Estimates from a network trained on simulations for possibly hypothetical materials (not calculations).

Formula & Space group & Case & Method & Remark & Ionization potential [eV] \\
\hline
Mg$_{2}$Pr$_{2}$Te$_{5}$ & P$\bar{3}$m1 & (0001) surface & ML-r2SCAN+rVV10 & 4f levels left out & 6.04 \\
LiFeW2O8 & C2/c & (100) slab & ML-r2SCAN & - & 7.06 \\
SnO$_{2}$ (tin(IV) oxide) & C2/m & (100) surface & ML-r2SCAN & - & 8.13 \\
Cd$_{6}$Te$_{5}$S & Cm & (010) surface & ML-r2SCAN+rVV10 & - & 5.66 \\
CuCd$_{4}$O$_{5}$ & Pnnm & (101) surface & ML-r2SCAN & - & 4.63 \\
Ni3Si5Re4O6N10 & Cm & (010) surface & ML-r2SCAN & - & 5.18 \\
Rb$_{2}$SiO$_{3}$ (rubidium silicate) & C2/c & (13$\bar{3}$) surface & ML-r2SCAN & - & 3.88 \\
Li$_{3}$B$_{2}$N$_{3}$ & R$\bar{3}$m & (0001) surface & ML-r2SCAN & - & 4.13 \\
Zn2Si3Ta2O13 & P21/c & (10-1) surface & ML-r2SCAN & - & 7.56 \\
CePu$_{3}$Pa$_{8}$O$_{28}$ & R$\bar{3}$m & (12$\bar{3}$2) surface & ML-r2SCAN+U & - & 6.19 \\
NaY2SbS5 & R-3m & (11-20) surface & ML-r2SCAN+rVV10 & - & 5.11 \\
Zn$_{3}$VO$_{4}$ & P2/c & (121) surface & ML-r2SCAN+U & - & 3.60 \\
Sr$_{4}$Mg$_{8}$Ti$_{6}$MoO$_{26}$ & P6$_{1}$ & (10$\bar{1}$1) surface & ML-r2SCAN+rVV10 & - & 3.77 \\
LiScS$_{2}$ & P6$_{3}$mc & (10$\bar{1}$0) surface & ML-r2SCAN+rVV10 & - & 6.03 \\
GeSiSe4 & P21 & (100) surface & ML-r2SCAN+D4 & - & 6.05 \\
Al$_{6}$WO$_{12}$ & C2/m & (10$\bar{1}$) surface & ML-r2SCAN & - & 7.29 \\
KSbTe$_{2}$ & R$\bar{3}$m & (10$\bar{1}$7) surface & ML-r2SCAN+rVV10 & - & 4.25 \\
LiCuCo$_{2}$O$_{4}$ & P$\bar{3}$m1 & (01$\bar{1}$2) surface & ML-r2SCAN & - & 4.31 \\
RbCd$_{2}$GaS$_{4}$ & I$\bar{4}$2m & (102) surface & ML-r2SCAN & - & 5.50 \\
Ba$_{2}$HgO$_{3}$ & Immm & (100) surface & ML-r2SCAN+rVV10 & - & 3.54 \\
Sr$_{5}$As$_{2}$S$_{2}$ & C2/m & (11$\bar{2}$) surface & ML-r2SCAN & - & 3.29 \\
BaSrMnS3 & Pnma & (001) surface & ML-r2SCAN+rVV10 & - & 3.60 \\
KAgBr$_{2}$ & P6$_{3}$/mmc & (10$\bar{1}$0) surface & ML-r2SCAN & - & 5.57 \\
AcGaO$_{3}$ & R$\bar{3}$c & (11$\bar{2}$6) surface & ML-r2SCAN & - & 5.88 \\
Th$_{4}$Be$_{4}$GaN$_{9}$ & I4/mcm & (210) surface & ML-r2SCAN & - & 4.06 \\
ZnHg3S4 & Pmc21 & (230) surface & ML-r2SCAN & - & 5.86 \\
CsPS2 & P21/c & (102) surface & ML-r2SCAN+rVV10 & - & 4.48 \\
Be2CdSiF10 & P21/c & (010) surface & ML-r2SCAN & - & 9.86 \\
LaP (lanthanum monophosphide) & F$\bar{4}$3m & (110) surface & ML-r2SCAN & - & 3.93 \\
InReO$_{4}$ & P2/c & (11$\bar{1}$) surface & ML-r2SCAN & - & 5.62 \\
MgZnB$_{4}$C$_{4}$ & I4/mmm & (118) surface & ML-r2SCAN & - & 4.35 \\
C$_{8}$H$_{14}$CdO$_{12}$ & P$\bar{1}$ & (101) surface & ML-r2SCAN & - & 6.24 \\